Estimates for ideal, clean interfaces

ML-predicted r²SCAN+rVV10 predicts that cubic ZrMo₂(100)/hexagonal Ru(101̄0) has a W_sep of 5.39 J/m². ML-predicted r²SCAN+rVV10 gives hcp Os(0001)/tetragonal FePt(100) a W_sep of 4.79 J/m². ML-predicted r²SCAN+rVV10 predicts that tetragonal Nb₃Si(110)/cubic Y₂Ti₂O₇(110) (remark: this method failed a lab check: work of separation) has a W_sep of 1.78 J/m². ML-predicted r²SCAN+rVV10 predicts that Im-3m Ta(111) on Cmcm Nb2B3(111) has a W_sep of 4.72 J/m². ML-predicted r²SCAN+rVV10 gives cubic Li₂S(111)/tetragonal SnO₂(101) a W_sep of 0.92 J/m². ML-predicted r²SCAN+rVV10 predicts that F-43m CdSe(110) on I-42d AgGaTe2(110) has a W_sep of 0.85 J/m². ML-predicted r²SCAN+rVV10 gives rhombohedral Bi₃Se₄(0001)/orthorhombic NiGe(101) a W_sep of 1.43 J/m². ML-predicted r²SCAN+rVV10 predicts that orthorhombic Ag₃Sn(001)/orthorhombic Mo₂C(101) has a W_sep of 2.62 J/m². ML-predicted r²SCAN+rVV10 gives tetragonal Mn₂Au(001)/cubic TiRu(110) a W_sep of 3.97 J/m². ML-predicted r²SCAN+rVV10 gives P63/mmc Nb2AlC(0001) on C2/m Y2Si2O7(110) (remark: this method failed a lab check: work of separation) a W_sep of 1.68 J/m². ML-predicted r²SCAN+rVV10 gives cubic CdSe(110)/cubic GeTe(100) a W_sep of 0.51 J/m². ML-predicted r²SCAN+rVV10 gives tetragonal TiH₂(112)/cubic NaBr(100) (remark: this method failed a lab check: work of separation) a W_sep of 0.46 J/m².